{"compound": "BaAgAs", "space_group": "P63/mmc", "system": "at 300 K", "method": "ML-r²SCAN+rVV10", "lattice thermal conductivity without isotope scattering [W/(m K)]": 3.21}